Machine-learning estimates, not calculations

| compound | symmetry | system | theory | remark | result |
|---|---|---|---|---|---|
| wurtzite GaN | - | Ga_{N}-Fe_{Ga} associate | ML-predicted HSE | - | binding energy Eb (Fe_{Ga}[0] + Ga_{N}[−1] -> (Fe_{Ga}–Ga_{N})[−1], positive means attraction) 1.32 eV |
| orthorhombic YF₃ | #62 | zirconium interstitial migration, charge state 0 | estimated r²SCAN | - | migration barrier 0.98 eV |
| diamond cubic Si | #227 | Liᵢ-Clᵢ associate | ML-estimated HSE | shallow levels aren't counted | (+2/+1) level relative to the valence band maximum 0.67 eV |
| alpha-quartz GeO₂ | - | Mo_{Ge}-F_{O} associate | ML-predicted HSE | - | binding energy Eb (F_{O}[+1] + Mo_{Ge}[+2] -> (F_{O}–Mo_{Ge})[+3], positive means attraction) -1.01 eV |
| sinoite (Si₂N₂O) | - | S_{O}-S_{N} associate | ML-predicted HSE | - | binding energy Eb (S_{N}[+1] + S_{O}[+1] -> (S_{N}–S_{O})[+2], positive means attraction) -0.38 eV |
| 3C-SiC | #216 | tantalum interstitial migration, charge state 0 | ML-estimated HSE | - | migration barrier 1.56 eV |
| baddeleyite (ZrO₂) | - | Coᵢ-F_{O} associate | ML-estimated HSE | - | binding energy Eb (Fermi level at the conduction band minimum, positive means attraction) 0.49 eV |
| alpha-quartz SiO2 | P3221 | C on O's site next to Cu on Si's site | estimated HSE | - | binding energy Eb (neutral pair from neutral constituents, positive means attraction) 5.99 eV |
| wurtzite AlN | P63mc | As on N's site next to Ba on Al's site | surrogate HSE | shallow levels aren't counted | (0/−1) level relative to the valence band maximum 2.41 eV |
| monoclinic HfO₂ | - | Y_{Hf}-In_{Hf} associate | estimated HSE | - | binding energy Eb (In_{Hf}[−1] + Y_{Hf}[−1] -> (In_{Hf}–Y_{Hf})[−2], positive means attraction) -0.15 eV |
| tetragonal SnO | #129 | hafnium interstitial migration, charge state +2 | ML-r²SCAN | - | migration barrier 1.24 eV |
| β-Ga2O3 | C2/m | N on O's site next to Ni on Ga's site | ML-estimated HSE | - | binding energy Eb (Fermi level at the conduction band minimum, positive means attraction) -0.58 eV |
| monoclinic ordered Hf₀.₅Zr₀.₅O₂ | #7 | Nᵢ-Li_{Hf} associate, ordered mixed crystal | ML-predicted HSE | shallow levels aren't counted | (+2/+1) level relative to the valence band maximum 1.51 eV |
| ceria (CeO2) | Fm-3m | F on O's site next to Ga on Ce's site | ML-predicted HSE | - | binding energy Eb (F_{O}[+1] + Ga_{Ce}[0] -> (F_{O}–Ga_{Ce})[+1], positive means attraction) 0.39 eV |
| θ-Al₂O₃ | #12 | migration of the P_{Al}–Vac_{Al} pair, charge state -1 | ML-estimated r²SCAN | - | migration barrier 3.68 eV |
| rhombohedral LaAlO₃ | #167 | complex of a vanadium interstitial and a zirconium substitutional on aluminum | ML-HSE | - | binding energy Eb (Zr_{Al}[+1] + vanadiumᵢ[+4] -> (Zr_{Al}–vanadiumᵢ)[+5], positive means attraction) -0.51 eV |